Estimates, from a fitted model

Columns: ML-estimated highest phonon frequency ω_max [cm⁻¹]; ML-estimated heat of formation [eV/atom]; ML-estimated thermal conductivity [W/(m K)]
Cs2WO4 (space group C2/m) = 918 -2.4 1.12
Ba2MgTe0.92Ti0.08O6 = 732 -2.7 4.25
Fe0.3Ru0.7Se0.963 = 280 -0.34 2.83
Na3.6Li2.4MnCl8 = 275 -2.0 1.20
Ba2KIO6 = 722 -2.1 1.42
BaHo2CaO5 = 646 -3.6 1.58
CdCoTi4O10 = 797 -2.8 2.12
Sr3Ta2In2O11 = 816 -3.0 2.95
Fe(ClO3)3 (space group P63) = 1170 -0.32 2.46
CsAlH4 = 1809 -0.31 2.22
InClS2 = 418 -0.78 1.77
Tl2.9K0.1SbBr6 = 172 -0.8 0.280
PdAuN2 = 854 0.38 20.0
ErTeRuO6 = 763 -2.0 3.85
C6O5N4Br2 (space group P212121) = 2571 -0.19 3.00
LiSbP4C4 (space group P-43m) = 1575 0.57 5.5